Machine-learning estimates, not calculations

- wurtzite GaN (space group P63mc), nearest-neighbor pair of a hydrogen atom at an interstitial site and titanium on the gallium site: ML-estimated HSE06 (remark: shallow levels aren't counted) transition level above valence band (+2/0) 2.05 eV
- tetragonal ZrO2, Pd_i [+2]: ML-r2SCAN kinetic barrier to long-range diffusion 2.23 eV
- α-quartz SiO2, single P atom replacing Si adjacent to Zn substituting for Si: ML-HSE06 (remark: shallow levels aren't counted) transition level above valence band (0/-1) 1.91 eV
- Hf0.5Zr0.5O2 in hafnia's polar orthorhombic form, with Hf and Zr in alternate (001) planes, interstitial N beside a S atom occupying an O site: estimated HSE06 complex binding energy for total charge -1 0.26 eV
- cubic GaSb, Al on Ga's site next to a vacancy of Ga: ML-HSE06 defect-pair binding energy for Al_Ga(0) + v_Ga(-3) → Al_Ga–v_Ga(-3) 0.02 eV
- monoclinic HfO2, Cd on Hf's site next to interstitial C: ML-HSE06 fixed-charge binding energy (q = +2) 3.02 eV
- wurtzite AlN, Li_Al-Al_i complex: ML-predicted HSE06 (remark: shallow levels aren't counted) E(+2/+1) − E_VBM 0.9 eV
- Si-I, first-neighbour pair formed by Si at an interstitial site and N at a site normally held by Si: ML-estimated HSE06 binding energy (Fermi level at the valence band's top) 2.43 eV
- 3C-SiC, C vacancy next to a Co atom at an interstitial site: ML-estimated HSE06 (remark: shallow levels aren't counted) transition level above valence band (+3/+2) 0.47 eV
- rutile GeO2 (space group P42/mnm), Y on Ge's site next to interstitial Li: ML-predicted HSE06 (remark: shallow levels aren't counted) +1/0 thermodynamic level (from VBM) 0.37 eV
- wurtzite ZnO (space group P63mc), interstitial F next to interstitial Zn: estimated HSE06 binding energy for F_i(-1) + Zn_i(+2) → F_i–Zn_i(+1) 1.45 eV
- α-Al2O3, one H atom in an interstitial position paired with interstitial N at nearest-neighbour distance: ML-predicted HSE06 charge-neutral pair binding energy 4.46 eV